tetragonal AgZn2InS4 in I-42m (evaluated at temperature T = 300 K) was studied in ML-r2SCAN, where its four phonon percent of heat carrying phonons scattering equals 27.2.
hexagonal CaNaSb in P6_3mc (evaluated at temperature T = 300 K) was studied in ML-r²SCAN+rVV10, where its four phonon percent of heat carrying phonons scattering equals 10.3.
Within ML-r2SCAN, tetragonal Ca2ZrO4 in I4/mcm (evaluated at temperature T = 300 K) is found to have a four phonon percent of heat carrying phonons scattering of 16.6.
rhombohedral BaZrF6 in R-3 (evaluated at temperature T = 300 K) was studied in ML-r2SCAN, where its four phonon percent of heat carrying phonons scattering equals 20.2.
Ba2La2O5 in Pnma (at 300 K) was studied in ML-r2SCAN, where its four phonon percent of heat carrying phonons scattering equals 14.7.
trigonal Li2ZnO2 in P-3m1 (evaluated at temperature T = 300 K) was studied in ML-r²SCAN+U, where its four phonon percent of heat carrying phonons scattering equals 13.0.
Within ML-r2SCAN, trigonal ScBO2S in P-3m1 (evaluated at temperature T = 300 K) is found to have a four phonon percent of heat carrying phonons scattering of 8.8.
monoclinic Cs8Ba3Sr3F20 in C2 (evaluated at temperature T = 300 K) was studied in ML-r2SCAN, where its four phonon percent of heat carrying phonons scattering equals 19.1.
rhombohedral KBiO2 in R-3m (evaluated at temperature T = 300 K) was studied in ML-r2SCAN, where its four phonon percent of heat carrying phonons scattering equals 13.2.
orthorhombic Sr2ScGaO5 in Imma (evaluated at temperature T = 300 K) was studied in ML-r2SCAN, where its four phonon percent of heat carrying phonons scattering equals 13.2.
Within ML-r2SCAN, monoclinic ZnSnF6 in C2/c (evaluated at temperature T = 300 K) is found to have a four phonon percent of heat carrying phonons scattering of 13.1.
orthorhombic CaScPdO4 in Pbam (evaluated at temperature T = 300 K) was studied in ML-r2SCAN, where its four phonon percent of heat carrying phonons scattering equals 7.0.